According to ML-r2SCAN+rVV10, Mn3Sc3S8 (P-1) has a predicted electronic band gap of 0.15 eV.
At the ML-r2SCAN+rVV10 level, the (101) face of BaI2 (barium iodide) (Ibam) shows a valence band maximum below the vacuum level of 6.40 eV.
At the ML-r2SCAN+rVV10 level, amorphous Ba0.09As0.06Se0.85 (remark: a learned potential made the glass) shows a density ρ of 4.50 g/cm3.
According to ML-DFT (r2SCAN), HfZrSiCO8 (Pm) (at 300 K) has an isotopically pure lattice thermal conductivity of 6.1 W/m·K.
According to ML-DFT (r2SCAN), amorphous Al0.6Ti0.26Ga0.14O1.63 (remark: a learned potential made the glass) has an E_form of -2.99 eV per atom.
At the ML-r2SCAN+rVV10 level, P-6m2 WC(10-10) on Fd-3m Ge(110), fit 2 (remark: this method failed a lab check) shows an ideal work of separation of 2.47 J/m².
At the ML model of a dielectric-dependent hybrid with spin–orbit coupling level, a La0.5Bi0.5Al0.25Sc0.75O3/NaSbO3 heterostructure, coherently strained to (001)-oriented AgNbO3 (remark: this method failed a lab check) shows an Ec(NaSbO3) - Ec(La0.5Bi0.5Al0.25Sc0.75O3) of -2.05 eV.
According to ML-r2SCAN+rVV10 with HSE06 band edges, a substitutional fluorine impurity at the selenium site in ZnSe (zinc selenide) (P63mc) (in the growth that favours it most) (remark: further charges may be stable) has a defect formation energy at mid-gap of 1.22 eV.
At the ML-r2SCAN+rVV10, averaged at 300 K level, PbSn3(SeO4)4F8 (P1) shows a mean hole effective mass mh* of 11.0 mₑ.
At the ML-DFT (r2SCAN) level, La4Mg6Co2Ag2Au (P4/mmm) shows a predicted electronic band gap of 0.00 eV.
According to ML-r2SCAN+D3, amorphous Ge0.35As0.19S0.46 (remark: a learned potential made the glass) has an E_form of -0.13 eV per atom.
At the ML-r2SCAN+rVV10 with HSE06 band edges level, Al3Sc(111) deposited on Ca-ended CaZrO3(010) (orthorhombic perovskite type) shows an n-type barrier height of 1.15 eV.